# Properties predicted by machine learning for materials that may not exist

[ML-r2SCAN meta-GGA] amorphous Y49Si37Al14 oxynitride with 37% N (remark: a learned potential made the glass): estimated electronic gap counting tail states = 3.3 eV
[ML-r²SCAN+rVV10 with HSE06 band edges] CuZn(110) contact to single-layer SnS2 (remark: this method failed a lab check): n-type Schottky barrier height = 0.7 eV
[ML-r2SCAN meta-GGA] crystalline IrC on amorphous ZrO2 (remark: a learned potential made the glass): W_sep (unrelaxed) = 2.0 J/m^2
[ML-r2SCAN meta-GGA] Pd3Zr in Pm-3m, No. 221: plasma energy = 2.7 eV
[ML-r2SCAN meta-GGA] pyrochlore Pt2Bi2O7: electron band mass = 1.1 m_e
[ML-r2SCAN meta-GGA] HfTiPt2 in P4/mmm, (212) surface: vacuum work function = 3.9 eV
[ML-HSE06 hybrid DFT] amorphous silicon aluminum lanthanum oxynitride (Si0.5Al0.39La0.11O1.453N0.198) (remark: a learned potential made the glass): estimated electronic gap counting tail states = 4.7 eV
[ML-r²SCAN+rVV10] Be24H26Br2Si2 in P4_2/m, No. 84: mh* = 2.0 m_e
[ML-r²SCAN+U] MgAl3O13P3 in P2_1/m, No. 11: mh* = 7 m_e
[ML-r2SCAN meta-GGA] PtIn in P4/nmm, No. 129, (001) face: H2O adsorption energy using the regularized-restored SCAN (r²SCAN) functional = -0.4 eV
[ML-r²SCAN+rVV10 with HSE06 band edges] P3121 GeO2(10-10) on F-43m AlAs(111)A: VBM of GeO2 relative to AlAs = -3.1 eV
[ML-r2SCAN meta-GGA] Ga2HoB2H in I4/mmm, No. 139: intrinsic resistivity at 300 K = 20 μΩ·cm
[an ML model of the study of adsorption in HSE06 (starting from r²SCAN+rVV10's structures)] GaY3Se2 in Immm, No. 71, (105) face: HSE06 ΔE_ads(H) = -0.4 eV
[ML-r2SCAN meta-GGA] TiHfSc2N4 in R-3m, No. 166, neutral nitrogen vacancy, N-rich regime: ΔEf = 4.0 eV
[ML-r2SCAN meta-GGA] Sr12Sc3GaBi4O24 in P21/c: E_f = -2.8 eV atom⁻¹
[ML-r²SCAN+rVV10 with HSE06 band edges] Zr(0001) contact to single-layer HfSe2 (remark: this method failed a lab check): n-type Schottky barrier height = 0.2 eV
[ML-r2SCAN meta-GGA] amorphous SiO2/HfO2 stack with an oxide layer whose cations are 50% lanthanum and 50% protactinium (remark: a learned potential made the glass; this method failed a lab check; the HfO2 is largely crystalline): threshold voltage shift = -0.35 V
[ML-r²SCAN+rVV10 with HSE06 band edges] SiO2(10-10) (P3_221) on top of LaYO3(001) (Pnma): VBM of SiO2 relative to LaYO3 = -1.7 eV
[ML-r²SCAN+rVV10] Hf12H18W2O17 in Imm2, No. 44: shear elastic modulus = 98 GPa
[ML-DFT (PBEsol)] Zn7CdAs8S28 in P1, No. 1: E_f = -0.3 eV atom⁻¹
[ML-r²SCAN+rVV10] Rb(VO3)3·3H2O in R-3, No. 148: electron band mass = 9 m_e
[ML-r2SCAN meta-GGA] IrRhTa6 in Pm-3, No. 200: E_f = -0.4 eV atom⁻¹
[ML-HSE06 on a learned potential's paths] TlLaSe2O6 in Cc, No. 9, oxygen vacancy migration, ion charge: -2, path: the easiest: Em = 0.4 eV
[ML-r2SCAN meta-GGA] RhNbO4 in Pnc2: shear elastic modulus = 81 GPa